Estimates, from a fitted model

# ML-estimated low-frequency dielectric constant; ML-estimated volume per atom [Å³]; ML-estimated microhardness [gigapascals]; ML-estimated thermal conductivity [W/(m K)]
As2 Ba1 O6 = 9.5 13.83 4.62 4.9
Cd3MgO4 = 15.8 12.16 4.98 6.2
ytterbium trihydride (#62) = 13.3 9.45 4.00 4.5
CaZrSi3O9 = 8.3 12.88 10.5 3.3
SrGeSeO6 = 9.2 12.70 5.2 4.9
MgNa3C5O5 = 6.0 12.35 3.05 2.9
YTiTa₀.₉₈P₀.₀₂O₆ = 27.3 12.06 7.6 2.4
K2LaDyP2O9 = 10.6 14.29 4.78 1.9